None of the values below was calculated or measured; each is a machine-learned estimate of what the named method would yield. Some random noise has been added.

For the association energy (neutral pair from neutral constituents, positive means attraction) for the Ti-Br pair (Ti_i–Br_O) in anatase (TiO2), the ML-estimated hybrid DFT (HSE06) value is about -0.78 eV.
Applied to a film of Tl(0001) on ruthenium diboride-type OsB₂(110) with 1.42 ML of S at the interface (remark: not checked against measurements), ML-estimated DFT (r2SCAN) gives the interfacial work of separation (both surfaces relaxed, impurity retained by the one that binds it more strongly) as 0.8 J/m^2.
Density functional theory with ML-estimated DFT (r2SCAN) puts the interface segregation energy (lowest-energy interface site minus semiconductor bulk site) for an interstitial Cr atom placed at the RhSi-on-SiGe(110) interface (remark: an idealized interface) at -2.24 eV.
In the ML-estimated r2SCAN+rVV10 description of Ag(111) bonded to TaN-terminated ε-Fe2N-type Ta₂N(-12-11) with N at 5.9 atoms per nm² in between (remark: this method has passed no lab check, and failed one on pairs that react), the work of adhesion (energy per area to part the interface into relaxed surfaces, leaving the impurity where the energy is lower) is about 1.6 J/m^2.
For the association energy for neutral pair from neutral constituents (energy released on pairing) for C on O's site next to interstitial Fe in MgO (Fm-3m), the ML-estimated hybrid DFT (HSE06) value is 6.61 eV.
For the binding energy Eb (neutral pair from neutral constituents, energy cost of separating the pair) for the Si_N-P_B associate in h-boron nitride, the ML-estimated hybrid DFT (HSE06) value is about 5.0 eV.
For the dopant segregation energy of Hf at an interstitial site at an interface site in the Ho₀.₇Si₀.₃O₁.₄₁N₀.₁₆/Ge(001) stack (remark: an idealized interface; a learned potential made the glass), ML-estimated DFT (r2SCAN) yields -7.5 eV.
For the interfacial segregation energy for the Al-on-Si substitution sitting between the TaCr₂ (relaxed from COD 1527318) film and the Si(111) surface (remark: an idealized interface), the ML-estimated DFT (r2SCAN) value is -1.6 eV.
If ML-estimated DFT (r2SCAN) is used for the MoN/Si(001) interface with P substituting for Si (remark: an idealized interface), the resulting interface segregation energy is -1.2 eV.
Going by ML-estimated hybrid DFT (HSE06), the incremental interstitial binding energy for the complex formed when Fe at an interstitial site joins a vacancy decorated with one As on adjacent substitutional sites in diamond cubic Si (Fd-3m) (remark: all defects neutral) should be about 3.80 eV.
